All values below are estimates from a machine-learned model of what the named method would give, not calculations or measurements. Some random noise has been added.

Using estimated HSE, we find that the binding energy (positive if they attract) (between neutral defects) for interstitial Cr next to interstitial Sc in zinc-blende SiGe (F-43m, an ordered alloy) is 1.16 eV.
With exchange and correlation described by estimated r²SCAN, the dopant segregation energy for a single Al interstitial at the interface between a-HfO$_{2}$ and Si$_{3}$Ge (001) (remark: an idealized interface; a learned potential made the glass) is -3.8 eV.
As for an interface holding Al at an areal density of 8.6 nm^-2 between Hf (0001) and Ta$_{2}$C (01-11) (anti-CdI2 structure) (remark: not checked against measurements), the work of adhesion (energy per area to part the interface into relaxed surfaces, leaving the impurity where the energy is lower) with estimated r²SCAN comes out at about 3.5 J m-2.
For reference, the estimated HSE binding energy Eb for neutral pair from neutral constituents (positive means attraction) for the cobalt-boron pair (CoSi–BSi) in Si is 0.0 eV.
Density functional theory with estimated r²SCAN puts the segregation energy (dopant energy at the best interface site minus that inside the semiconductor) for one Pt atom in an interstitial position in the interfacial region of W (bcc)/Si (001) (remark: an idealized interface) at -2.48 eV.
Method: estimated HSE; property: binding energy (positive if they attract) (between neutral defects); structure: Br on As's site next to interstitial Co in zinc-blende AlAs (F-43m); value: 0.56 eV.
Going by estimated r²SCAN, the segregation energy (dopant energy at the best interface site minus that inside the semiconductor) for an interface between YRh$_{2}$ and Si (001) containing C at a site normally held by Si (remark: an idealized interface) should be -1.1 eV.
The estimated HSE neutral complex binding energy for the Zr-on-Mo substitution immediately neighbouring an added S atom on top of the layer in 1L-MoSe$_{2}$ is about 1.4 eV.
For the complex formed when an extra vanadium atom between lattice sites joins a monovacancy with one Be substituted in its first shell in diamond cubic Si, we find the estimated HSE sequential binding energy (energy with which the preformed neutral cluster holds one further neutral interstitial) to be 3.0 eV.
Our estimated r²SCAN+rVV10 estimate of the relaxed work of adhesion for the Al (111)/HfSi$_{2}$ (101) (C49 structure) boundary decorated with O at an areal density of 10.0 nm^-2 (remark: this method has passed no lab check, and failed one on pairs that react) is 1.0 J m-2.
Our estimated r²SCAN estimate of the relaxed work of adhesion for the Pt$_{3}$Sn (111)/MgF$_{2}$ (101) (rutile structure) stack with 3.0 atoms/nm² of Cr between the layers (remark: not checked against measurements) is 0.5 J m-2.
Turning to a single Sb atom replacing Si at the interface of Sc$_{3}$Si$_{5}$ (AlB2 type with ordered vacancies) on SiGe (001) (remark: an idealized interface), the estimated r²SCAN segregation energy per atom (most stable interface position minus a position inside the semiconductor) amounts to about -1.6 eV.
System: the V_Zn-Al_Zn complex in zinc-blende ZnS; functional: estimated HSE; binding energy (> 0 is attractive) for neutral pair from neutral constituents: 3.5 eV.
Modelling an extra Na atom between lattice sites at an interface site in the Hf$_{2}$Si/SiGe (001) stack (remark: an idealized interface) with estimated r²SCAN, one finds that the segregation energy (energy change on moving the dopant from inside the semiconductor to its most stable interface site) is about -1.7 eV.
If estimated r²SCAN is used for Au (111) on SrO-terminated SrTiO$_{3}$ (001) (cubic perovskite structure) with 9.9 O atoms per square nanometre trapped beneath the film (remark: not checked against measurements), the resulting relaxed separation energy per unit area is 0.9 J m-2.
The predicted film-substrate work of separation (including relaxation, with the impurity remaining on the surface where it is more stable) for Na (110) in contact with TaB (111) (CrB structure) across an interface containing 9.8 N atoms per square nanometre (remark: this method has passed no lab check, and failed one on pairs that react), using estimated r²SCAN+rVV10, is about 1.8 J m-2.
